These calculated values have been blurred a little, so none is exact

argutite (GeO2), pair made of Ga on the Ge site and N on the O site (GaGe–NO) / approximate DFT-HSE06 / complex binding energy for Ga_Ge[1-] + N_O[1-] → (Ga_Ge–N_O)[2-] (positive if bound) -1.04 eV
quartz (SiO2) [P3_221, #154], pair made of Ge on the Si site and interstitial F (Ge_Si–F_i) / approximate DFT-HSE06 (remark: Ge_Si–F_i can rearrange into a lower defect) / (0/1-) level relative to the valence band maximum 1.42 eV
bixbyite Y2O3, pair made of Ca on the Y site and an Y monovacancy (CaY–VY) / approximate DFT-HSE06 (remark: the host may rearrange around Ca_Y–v_Y(-1)) / (1-/3-) level relative to the valence band maximum 1.9 eV
4H-SiC [P6_3mc, #186], pair made of F on the C site and Sc on the Si site (FC–ScSi) / approximate DFT-HSE06 / complex binding energy for F_C[3+] + Sc_Si[1-] → (F_C–Sc_Si)[2+] (positive if bound) 2.6 eV
monoclinic HfO2 [P2_1/c, #14], He_i diffusion, q=0 / approximate DFT-r2SCAN / barrier to migration along the (1 0 0) plane 1.62 eV
monoclinic HfZrO4 [Pc, #7], pair made of La on the Hf site and N on the O site (LaHf–NO), ordered alloy structure / approximate DFT-HSE06 (remark: La_Hf–N_O(+4) has rearranged away from the named sites; La_Hf–N_O(+4) may not be converged; the host may rearrange around N_O(+5); N_O(+5) may not be converged) / complex binding energy for La_Hf[1-] + N_O[5+] → (La_Hf–N_O)[4+] (positive if bound) 1.32 eV
AlN, aluminum–nitrogen divacancy (VAl–VN) / approximate DFT-HSE06 (remark: v_Al can rearrange into a lower defect) / complex binding energy for V_Al[2-] + V_N[1+] → (V_Al–V_N)[1-] (positive if bound) 2.81 eV
diamond-cubic Ge [Fd-3m], vacancy of Ge next to interstitial Li / approximate DFT-HSE06 (remark: the atom fills the vacancy) / (1-/2-) level relative to the valence band maximum 0.41 eV
BN [F-43m], C on N's site next to C on N's site / approximate DFT-HSE06 / complex binding energy for C_N[1-] + C_N[1-] → (C_N–C_N)[2-] (positive if bound) -1.06 eV
HfSiO4 [I41/amd], Si on Hf's site next to Ti on Hf's site / approximate DFT-HSE06 / (0/1-) level relative to the valence band maximum 3.83 eV
monoclinic ZrO2, pair made of F on the O site and interstitial H (F_O–H_i) / approximate DFT-HSE06 / complex binding energy for F_O[1+] + H_i[1-] → (F_O–H_i)[0] (positive if bound) -0.18 eV
GaN, pair made of Mn on the Ga site and interstitial H (Mn_Ga–H_i) / approximate DFT-HSE06 / complex binding energy for Mn_Ga[1+] + H_i[1+] → (Mn_Ga–H_i)[2+] (positive if bound) -0.05 eV
θ-Al2O3 [C2/m, #12], H_i diffusion, q=+1 / approximate DFT-r2SCAN / migration barrier along [0 1 0] 0.07 eV
ZnTe [F-43m], K migration by the interstitial mechanism, zinc-blende, charge +1 / approximate DFT-HSE06 (remark: The lowest form's or the saddle's largest moves, in the smaller cell and then in HSE06, add up to over 0.8 Å, so HSE06's value is less sure) / three-dimensional migration energy 1.16 eV
β-Ga2O3, pair made of S on the O site and interstitial H (S_O–H_i) / approximate DFT-HSE06 / complex binding energy for S_O[2+] + H_i[1+] → (S_O–H_i)[3+] (positive if bound) -0.23 eV
2H-WS2, pair made of Nb on the W site and a W monovacancy (NbW–VW) / approximate DFT-HSE06 (remark: Nb_W–v_W(-3) may not be converged) / (2-/3-) level relative to the valence band maximum 1.39 eV
bixbyite In2O3 [Ia-3, #206], pair made of Ga on the In site and N on the O site (GaIn–NO) / approximate DFT-HSE06 / complex binding energy for Ga_In[0] + N_O[3+] → (Ga_In–N_O)[3+] (positive if bound) 0.33 eV
cuprite Cu2O [Pn-3m, #224], N_i diffusion, q=-1 / approximate DFT-HSE06 (remark: At the lowest form the closed shell isn't the lowest electronic state; In HSE06 the form with 2 unpaired electrons is 0.26 eV lower, and its own barrier is 1.32 eV) / three-dimensional migration energy 1.23 eV
β-Si3N4, pair made of C on the Si site and Ti on the Si site (CSi–TiSi) / approximate DFT-HSE06 / complex binding energy for E_F at the VBM (positive if bound) 0.28 eV
bulk 2H-MoS2 [P6_3/mmc, #194], C_i diffusion, q=0 / approximate DFT-r2SCAN / barrier to migration along the (0 0 1) plane 2.23 eV
fluorite CaF2, pair made of Na on the Ca site and interstitial H (Na_Ca–H_i) / approximate DFT-HSE06 / complex binding energy for neutral defects (positive if bound) 5.85 eV
Si, pair made of Ga at a substitutional site and Pt at a substitutional site (GaSi–PtSi) / approximate DFT-HSE06 / complex binding energy for E_F at the CBM (positive if bound) 0 eV